Output of a DFT surrogate:

- GaAl4Sb5 (Imm2), substitutional Si on the Al site: ML-DD-RSH-CAM (remark: further charges may be stable) charge-state transition level (+/0) referenced to the VBM 1.52 eV
- Co(0001)/Mg-terminated KMgF3(001) (cubic perovskite type) stack: ML-r²SCAN+rVV10 with HSE06 band edges Schottky barrier to the conduction band 4.77 eV
- Rb4Cr3UO14 (P-1): ML-r2SCAN mh* 20.2 mₑ
- BaCaIn4As2P2 (P-1): ML-r²SCAN+rVV10 average lattice thermal conductivity κL at room temperature without isotope scattering (Boltzmann transport equation, r2SCAN) 2.79 W/mK
- amorphous GeZnWSiOx (Ge:Zn:W:Si = 45:39:10:6): ML-r²SCAN+rVV10 (remark: a learned potential made the glass) Young's modulus (Y) 66 GPa
- Au(100) on a NaMgF3(010) substrate: ML-r²SCAN+rVV10 (remark: this method failed a lab check) work of interfacial separation 0.56 J/m²
- AlSb/InGaSb (In fraction 0.125) interface, (001) orientation, at the in-plane lattice constant of GaSb: ML-HSE06 + spin-orbit coupling (remark: this method failed a lab check) conduction-band edge of In0.125Ga0.875Sb above that of AlSb -0.52 eV
- Cu3Ni4Al2 (P-3m1): ML-r2SCAN shear modulus μ 68 GPa
- amorphous Si62Sc15Ni13Ti10 oxide: ML-r²SCAN with HSE06's shift (remark: a learned potential made the glass; this method failed a lab check) predicted Tauc optical gap 4.72 eV
- amorphous Zr49Ge31Ti20: ML-r2SCAN (remark: a learned potential made the glass) material density 6.16 g/cm^3
- CrRu7Si8 (R3): ML-r2SCAN bare plasma frequency ωpl 1.55 eV
- Cs2CaSn3Se3S2 (P-1), temperature: 300: ML-r²SCAN+rVV10 average lattice thermal conductivity κL at room temperature without isotope scattering (Boltzmann transport equation, r2SCAN) 0.62 W/mK
- Rb6PbBr8 (R-3): ML-r²SCAN+rVV10 mh* 14.7 mₑ
- Ba2CaWO6 (I4/m), substitutional La on the Ba site: ML-DD-RSH-CAM (remark: further charges may be stable) acceptor ionization energy (0/-) 5.40 eV
- amorphous BiGaWOx (Bi:Ga:W = 53:36:11): ML-r²SCAN+rVV10 (remark: a learned potential made the glass) Young's modulus (Y) 52.4 GPa
- NaSeCN (P21/c): ML-r²SCAN+rVV10 mh* 2.22 mₑ
- Ca7H12I2 (P-6): ML-HSE06 predicted electronic band gap 4.55 eV
- NbON (P21/c), missing O atom: ML-HSE06 (remark: further charges may be stable) charge-state transition level (+/0) referenced to the VBM 2.43 eV
- amorphous InGaGeSnOx (In:Ga:Ge:Sn = 33:29:24:14): ML-r²SCAN with HSE06's shift (remark: a learned potential made the glass; this method failed a lab check) predicted Tauc optical gap 2.73 eV
- Sn (Fd-3m), single nickel impurity atom: ML-r2SCAN solution energy referenced to the solute's elemental chemical potential 1.28 eV
- MgNb2V2O8 (P21/m): ML-HSE06 optical permittivity ε_opt 5.43
- Ga3Zn2Al3 (Cmcm): ML-r2SCAN bare plasma frequency ωpl 7.71 eV
- CaCo2O4 (Pnma), (101) surface: ML-r²SCAN+rVV10 surface energy γ 2.33 J/m²
- HfGeO4 (I41/a), substitutional P on the O site: an ML model of the study of a defect (r²SCAN, against HSE06's band edges) (remark: further charges may be stable) defect formation energy E_f (EF at midgap, most favorable chemical potentials) 5.66 eV